Please note that all values here are machine-learned estimates of the indicated method's results, not actual calculations or measurements. Some random noise has been added.

With exchange and correlation described by ML-r2SCAN, the relaxed work of separation (cost per unit area of detaching the film, with the impurity on the more favourable face) for Ag (111) on rock salt-structured TiN (110) with 7.3 atoms of hydrogen per square nanometre where the two meet (remark: not checked against measurements) is 1.0 J m-2.
Entry for the Ag (001)/scheelite-structured HfGeO4 (001) junction incorporating nitrogen at a coverage of 0.31 ML (remark: this method failed a lab check: a work of adhesion's change between two substrates): ML-r2SCAN+rVV10 relaxed work of separation (cost per unit area of detaching the film, with the impurity on the more favourable face) = 0.5 J m-2.
The ML-r2SCAN+rVV10 data give the relaxed work of adhesion for an overlayer of Ni (001) on β-NaFeO2-structured LiGaO2 (010) with boron at 11.2 atoms per nm² at the buried interface (remark: this method failed a lab check: a work of adhesion's change between two substrates) as about 3.03 J m-2.
The ML-r2SCAN+rVV10 data give the film-substrate work of separation (including relaxation, with the impurity remaining on the surface where it is more stable) for the Pd (001)/rutile-structured IrO2 (110) boundary decorated with 8.0 atoms/nm² of magnesium (remark: this method has passed no lab check, and failed one on pairs that react) as 3.2 J m-2.
If you need the interfacial work of separation (both surfaces relaxed, impurity retained by the one that binds it more strongly) for the Na (110)/B-terminated aluminium diboride-structured TiB2 (0001) junction incorporating 1.3e15 aluminum atoms per square centimetre (remark: not checked against measurements), ML-r2SCAN gives 0.88 J m-2.
